compound  method  remark  valence band discontinuity ΔEv (positive if higher in PbZr0.25Ti0.75O3) [eV]
PbZr0.25Ti0.75O3/Ba0.5Sr0.5TiO3, coherently strained to (001)-oriented BaHf0.25Ti0.75O3  an ML model of a dielectric-dependent hybrid with spin–orbit coupling  this method failed a lab check  0.6
PbZr0.25Ti0.75O3/PbZr0.25Ge0.75O3 on K0.5Ag0.5TaO3(001)  an ML model of a dielectric-dependent hybrid with spin–orbit coupling  this method failed a lab check  0.2